Surrogate-model predictions

tetragonal Mo₅Ge₃(110) on rhombohedral LiPb(01-12) was studied in ML-estimated r2SCAN+rVV10, where its work of separation equals 1.86 J m-2. Within ML-estimated r2SCAN+rVV10, Fm-3m Au(111) on R-3m Pt2Te3(0001) is found to have a work of separation of 1.04 J m-2. Within ML-estimated r2SCAN+rVV10, Pnma PtGe(001) on Fm-3m InTe(111) is found to have a work of separation of 1.17 J m-2. Within ML-estimated r2SCAN+rVV10, monoclinic CuAl(11-2) on tetragonal Cu₂ZnGeSe₄(101) (remark: this method failed a lab check: work of separation) is found to have a work of separation of 1.55 J m-2. Within ML-estimated r2SCAN+rVV10, orthorhombic La₃TaO₇(110) on orthorhombic Ag₃PS₄(010) is found to have a work of separation of 0.95 J m-2. Within ML-estimated r2SCAN+rVV10, α2-Ti₃Al(0001) on hexagonal ScB₂(0001) is found to have a work of separation of 6.42 J m-2. Within ML-estimated r2SCAN+rVV10, fcc Rh(111) on orthorhombic Sb₂S₃(101) (remark: this method failed a lab check: work of separation) is found to have a work of separation of 2.13 J m-2. Within ML-estimated r2SCAN+rVV10, cubic MgPd(110) on rhombohedral RbYS₂(10-14) (remark: this method failed a lab check: work of separation) is found to have a work of separation of 0.82 J m-2. Within ML-estimated r2SCAN+rVV10, tetragonal LaOCl(001) on tetragonal CdSiAs₂(110) is found to have a work of separation of 0.31 J m-2. Within ML-estimated r2SCAN+rVV10, P63/mcm Zr5Ge3(10-10) on Fm-3m La(100) is found to have a work of separation of 2.42 J m-2. Within ML-estimated r2SCAN+rVV10, tetragonal Ta₂Si(112) on cubic La(100) is found to have a work of separation of 2.88 J m-2. Within ML-estimated r2SCAN+rVV10, tetragonal CoGa₃(001) on tetragonal HgI₂(001) (remark: this method failed a lab check: work of separation) is found to have a work of separation of 0.82 J m-2. Within ML-estimated r2SCAN+rVV10, tetragonal MoO₂(100) on cubic ThN(100) is found to have a work of separation of 2.57 J m-2. tetragonal MoSi₂(101) on α-SrUO₄(01-12) was studied in ML-estimated r2SCAN+rVV10 (remark: this method failed a lab check: work of separation), where its work of separation equals 1.7 J m-2. Within ML-estimated r2SCAN+rVV10, cubic LaPt₂(110) on columbite CaNb₂O₆(100) (remark: this method failed a lab check: work of separation) is found to have a work of separation of 1.75 J m-2. CsCl-type TmTl(110) on tetragonal InGaAs₂(112) [zincblende (110)] was studied in ML-estimated r2SCAN+rVV10 (remark: this method failed a lab check: work of separation), where its work of separation equals 1.51 J m-2. Within ML-estimated r2SCAN+rVV10, rhombohedral InSe(0001) on cubic CaS(100) is found to have a work of separation of 0.27 J m-2. hexagonal Tc(10-11) on bcc Nb(110) was studied in ML-estimated r2SCAN+rVV10, where its work of separation equals 5.4 J m-2. Aem2 Bi2TeO5(100) on Pm-3m CsCl(100) was studied in ML-estimated r2SCAN+rVV10, where its work of separation equals 0.19 J m-2. Within ML-estimated r2SCAN+rVV10, the rutile-type RuO₂(101)/Co(0001) interface (remark: this method has passed no lab check, and failed one on pairs that react) is found to have a work of separation of 3.03 J m-2. orthorhombic BaPdS₂(110) on tetragonal GeO₂(110) was studied in ML-estimated r2SCAN+rVV10, where its work of separation equals 0.88 J m-2. Within ML-estimated r2SCAN+rVV10, B2 YAg(100) on ferroelectric orthorhombic ZrO₂(100) (remark: this method failed a lab check: work of separation) is found to have a work of separation of 2.99 J m-2. Within ML-estimated r2SCAN+rVV10, CsCl-type NdHg(111) on cubic HoTl(110) is found to have a work of separation of 1.9 J m-2. Within ML-estimated r2SCAN+rVV10, Pm-3m CoGa(110) on P42/mnm GeO2(110) (remark: this method failed a lab check: work of separation) is found to have a work of separation of 1.13 J m-2. P63/m Ti3Se4(10-10) on I4/mmm Y2BiO2(101) was studied in ML-estimated r2SCAN+rVV10, where its work of separation equals 1.32 J m-2. Within ML-estimated r2SCAN+rVV10, cubic LaCd(110) on monoclinic Pt₅Se₄(001) is found to have a work of separation of 2.36 J m-2. Within ML-estimated r2SCAN+rVV10, tetragonal CuInS₂(110) on cubic Li₂S(110) is found to have a work of separation of 1.16 J m-2. Within ML-estimated r2SCAN+rVV10, Fm-3m SnF3(111) on P63/mmc LiO(0001) is found to have a work of separation of 1.11 J m-2. orthorhombic Pd₂B(010) on cubic SrPd₂(110) was studied in ML-estimated r2SCAN+rVV10, where its work of separation equals 3.08 J m-2. rutile IrO₂(100) on rhombohedral RbNdSe₂(10-14) was studied in ML-estimated r2SCAN+rVV10 (remark: this method failed a lab check: work of separation), where its work of separation equals 1.48 J m-2. Within ML-estimated r2SCAN+rVV10, cubic Laves phase HfMo₂(111) on fluorite-type PtIn₂(110) is found to have a work of separation of 3.22 J m-2. Within ML-estimated r2SCAN+rVV10, rhombohedral Sb(0001) on antifluorite K₂Te(111) (remark: this method failed a lab check: work of separation) is found to have a work of separation of 0.2 J m-2.